Learned estimates of DFT results for real and hypothetical materials (not first-principles results)

ML-r²SCAN shifted to the HSE06 gap with spin–orbit coupling gives Na2Pb(SeO3)2 in R-3m a refractive index at 589 nm (across c) of 2.01.
ML-r²SCAN+rVV10 shifted to the HSE06 gap predicts that GaGeCBr6 in P312, no. 149 has a refractive index at 589 nm (across c) of 2.29.